Estimates for ideal, clean interfaces

Al (100) grown on AgAuF4 (100) / ML-r2SCAN+rVV10 (remark: this method failed a lab check: work of separation) / work of separation 4.1 J/m²
SrTl (100) grown on BaAgSb (10-10) / ML-r2SCAN+rVV10 (remark: this method failed a lab check: work of separation) / work of separation 0.9 J/m²
P4/mmm FePt(100) on R-3m Y2C(0001) / ML-r2SCAN+rVV10 / work of separation 3.6 J/m²
SrNb4O6 (001) grown on HoAs (100) / ML-r2SCAN+rVV10 / work of separation 1.6 J/m²
ZrSi (001) grown on BaAg5 (0001) / ML-r2SCAN+rVV10 / work of separation 2 J/m²
Re (10-10) grown on Ta2B (001) / ML-r2SCAN+rVV10 / work of separation 5.8 J/m²
Pt(001) on NbN(110) (rock salt structure) / ML-r2SCAN+rVV10 (remark: this method has passed no lab check, and failed one on pairs that react) / work of separation 4 J/m²
Pm-3m HfRu(110) on I41/a ZrGeO4(112) / ML-r2SCAN+rVV10 (remark: this method failed a lab check: work of separation) / work of separation 3.4 J/m²
La (111) in contact with N-terminated tungsten carbide-type TaN (10−12) / ML-r2SCAN+rVV10 (remark: this method has passed no lab check, and failed one on pairs that react) / work of separation 3.3 J/m²
LaTe (100) grown on Bi (01-12) / ML-r2SCAN+rVV10 / work of separation 1.3 J/m²
Pnnm Pd2B(010) on P63/m Nb3Se4(10-10) / ML-r2SCAN+rVV10 / work of separation 1.5 J/m²
Bi2TeO5 (100) grown on NaYS2 (10-14) / ML-r2SCAN+rVV10 / work of separation 0.6 J/m²
Pd (110) grown on MgB2 (10-11) / ML-r2SCAN+rVV10 / work of separation 3.7 J/m²
Fm-3m NiSi2(111) on Cmcm La3TaO7(110) / ML-r2SCAN+rVV10 (remark: this method failed a lab check: work of separation) / work of separation 1.6 J/m²
NdBO3 (101) grown on ferroelectric orthorhombic ZrO2 (100) / ML-r2SCAN+rVV10 / work of separation 1.7 J/m²
NbRu (110) grown on rhombohedral Al2O3 (0001) / ML-r2SCAN+rVV10 (remark: this method failed a lab check: work of separation) / work of separation 2.5 J/m²
ZrTe (10-10) grown on CoGe (100) / ML-r2SCAN+rVV10 / work of separation 1 J/m²
HfMo2 (100) grown on ZrSi2 (010) / ML-r2SCAN+rVV10 / work of separation 5.2 J/m²
Gd2BiO2 (103) grown on Ag (100) / ML-r2SCAN+rVV10 / work of separation 1.1 J/m²
TaSi2 (0001) grown on LaPb3 (111) / ML-r2SCAN+rVV10 / work of separation 1.9 J/m²
BaAg2 (011) grown on fcc Co (111) / ML-r2SCAN+rVV10 / work of separation 1.9 J/m²
TiSi (001) grown on hexagonal MoS2 (0001) / ML-r2SCAN+rVV10 (remark: this method failed a lab check: work of separation) / work of separation 0.7 J/m²
P63/mmc Sm(0001) on Pm-3m NdZn(100) / ML-r2SCAN+rVV10 / work of separation 2.2 J/m²
Ni3B (010) grown on Al4CO4 (110) / ML-r2SCAN+rVV10 (remark: this method failed a lab check: work of separation) / work of separation 1.5 J/m²
Fm-3m Yb(111) on I4/mmm TiH2(101) / ML-r2SCAN+rVV10 / work of separation 1.6 J/m²
P4/nmm ZrSiS(001) on I41/amd YSi2(101) / ML-r2SCAN+rVV10 / work of separation 1 J/m²
Cu3Au (100) grown on Pd3Te2 (010) / ML-r2SCAN+rVV10 / work of separation 2.5 J/m²
Y2BiO2 (101) grown on MoSi2 (110) / ML-r2SCAN+rVV10 / work of separation 1.3 J/m²
Na(110) on YOF(0001) (rhombohedral oxyfluoride structure) / ML-r2SCAN+rVV10 (remark: this method failed a lab check: a work of adhesion's change between two substrates) / work of separation 0.5 J/m²
LaCd (100) grown on YB12 (100) / ML-r2SCAN+rVV10 / work of separation 3.4 J/m²
LaS (100) grown on Ru4Si3 (001) / ML-r2SCAN+rVV10 / work of separation 2.5 J/m²
Fm-3m TiC(100) on I-42m Cu2CdSiTe4(103) / ML-r2SCAN+rVV10 (remark: this method failed a lab check: work of separation) / work of separation 0.9 J/m²